Surrogate-model predictions

Formula; Theory; Remark; Interfacial work of separation [J m-2]
Li(110) on top of Sr2TiO4(001); ML-estimated r2SCAN+rVV10; this method failed a lab check: a work of adhesion's change between two substrates; 1.04
cubic V3Ge(110) covered by cubic Ir(100); ML-estimated r2SCAN+rVV10; -; 6.88
rhombohedral Pt2Te3(0001) covered by hexagonal Sc5Si3(0001); ML-estimated r2SCAN+rVV10; -; 1.78
Im-3m Ta(100) on P63/mmc Zr2InN(0001); ML-estimated r2SCAN+rVV10; -; 3.56
rhombohedral AgScO2(0001) covered by hexagonal AlN(0001)B; ML-estimated r2SCAN+rVV10; -; 2.85
cubic CsBr(110) covered by 2H-AgAlO2(10-10); ML-estimated r2SCAN+rVV10; -; 0.52
hexagonal MnTe(10-12) covered by orthorhombic GeSe(100); ML-estimated r2SCAN+rVV10; -; 0.4
Pm-3m Mg3NF3(100) on P63/mmc InSe(0001); ML-estimated r2SCAN+rVV10; -; 0.29